Estimates, from a fitted model

# ML-estimated bandgap [electronvolts]
In$_{5}$Te$_{8}$Pt, 0.73
indium gallium copper sulfide (In$_{1.29}$Ga$_{0.71}$CuS$_{3.5}$), 1.77
AgHgPS$_{4}$, 2.45
Si$_{2}$ZnGe$_{3}$S$_{8}$, 2.65
potassium cadmium bromide (KCdBr$_{3}$), 4.05
K1.8Na1.2PSe4, 2.64
potassium vanadium silver antimonide (K$_{2}$VAgSb$_{4}$), 0.47
copper scandium gallium telluride (CuSc$_{0.2}$Ga$_{0.8}$Te$_{2}$) (I-42d, no. 122), 1.21
Ba$_{3}$N$_{0.92}$O$_{0.06}$Sb$_{0.98}$Al$_{0.02}$, 1.04
Cu3TcBr10, 1.13
strontium molybdenum oxide (Sr$_{2}$MoO$_{5}$), 3.51
Ba$_{1.8}$Sr$_{0.2}$TaMoO$_{6}$, 1.49
Cd$_{0.9466}$Zn$_{0.0604}$Te$_{0.945}$P$_{0.049}$, 1.44
KCeAs$_{2}$S$_{6}$, 2.01
cesium lithium molybdenum oxide (Cs$_{3}$LiMo$_{2}$O$_{8}$), 4.49
platinum bismuth fluoride (Pt$_{0.06}$Bi$_{0.94}$F$_{3}$), 3.03
SmAg3S3, 1.77
copper gallium sulfide (CuGa$_{2}$S$_{4}$), 1.56
Fe$_{1.4445}$Y$_{0.4815}$N$_{0.0443}$O$_{3}$, 1.96
Sb0.8Bi0.2O2, 3.28
Ag$_{2}$SiS$_{3}$, 2.77
lithium niobium chloride (LiNbCl$_{6}$), 2.91
barium cesium lutetium oxide (BaCsLu$_{9}$O$_{15}$), 5.12
Ba$_{2}$SmGaPb$_{3}$S$_{8}$, 2.12